Properties predicted by machine learning for materials that may not exist (not calculations):

an ML model of the study of adsorption in HSE06 (starting from r2SCAN+rVV10's structures) run on GeSn2(10-11) slab [P6222] finished: adsorption energy of CO by HSE06 = -0.29 eV
ML-r2SCAN meta-GGA run on Rh3Cu4Ge4 [Immm], (114) surface finished: surface energy = 1.26 J/m2
ML-HSE06 with spin–orbit coupling run on interface of Ga0.8125In0.1875As with Zn0.4375Cd0.5625S0.6875Te0.3125, (001) orientation, at the in-plane lattice constant of GaAs0.6875P0.3125 (remark: this method failed a lab check) finished: hole barrier from the first layer into the second = 0.48 eV
ML-r2SCAN+rVV10 run on 1L molybdenum diselenide in contact with platinum (111) finished: unrelaxed work of separation = 1.09 J/m²
ML-r2SCAN+rVV10 run on NaZn2V3O8 [C2/m] finished: formation energy = -2.33 eV/atom
ML-r2SCAN meta-GGA run on La2Y4Si9Ir3 [Cmmm] (remark: without LO-TO splitting) finished: highest zone-center phonon = 414 cm-1
ML-r2SCAN meta-GGA run on amorphous In36Se42Te22 (remark: a learned potential made the glass) finished: static dielectric constant = 20.0
an ML model of a learned potential run on amorphous Si0.66Mg0.34O1.249N0.274 finished: density = 2.62 g/cm³